* orthorhombic Mg5Ti3Be10Pt6Rh12 (Cmmm): ML-r2SCAN E_coh per atom 5.2 eV atom⁻¹
* monoclinic K3Ba2PaS6 (C2/m): ML-r²SCAN+rVV10 E_coh per atom 4.7 eV atom⁻¹
* cubic NbTcRuGa (F-43m): ML-r2SCAN E_coh per atom 5.9 eV atom⁻¹
* cubic CuBr3 (Fd-3m): ML-r2SCAN E_coh per atom 2.2 eV atom⁻¹
* ZnN4H8Cl2 (C2/m): ML-r²SCAN+rVV10 E_coh per atom 3.4 eV atom⁻¹
* triclinic Mg2SbS3N6 (P-1): ML-r2SCAN E_coh per atom 3.9 eV atom⁻¹
* trigonal Fe2NpBr6 (P-31m): ML-r²SCAN+rVV10 E_coh per atom 3.7 eV atom⁻¹
* orthorhombic SrCaZn2 (Pmc21): ML-r2SCAN E_coh per atom 1.9 eV atom⁻¹
* tetragonal Pt2PdH2 (I4/mmm): ML-r2SCAN E_coh per atom 4.1 eV atom⁻¹
* rhombohedral RhSi6 (R-3m): ML-r²SCAN+rVV10 E_coh per atom 5.1 eV atom⁻¹
* orthorhombic Sr3Au7 (Cmmm): ML-r²SCAN+rVV10 E_coh per atom 3.8 eV atom⁻¹
* trigonal Ba8V15PO48 (P312): ML-r2SCAN E_coh per atom 6.0 eV atom⁻¹